# Machine-learning estimates for known or invented materials (not first-principles results)

Within ML-r2SCAN, trigonal Ba4Sb2O7(11-20) surface in P-3m1 is found to have an ionization potential of 4.00 eV.
monoclinic C4H4N4O2Zn(30-2) surface in P2_1/c was studied in ML-r2SCAN, where its ionization potential equals 6.95 eV.
trigonal NiCoMnPu4B7N7Se2S6Cl6(0001) surface in P-3 was studied in ML-r²SCAN+rVV10, where its ionization potential equals 5.69 eV.
Within ML-r2SCAN, tetragonal RbLaF4(001) surface in P4/mmm is found to have an ionization potential of 6.40 eV.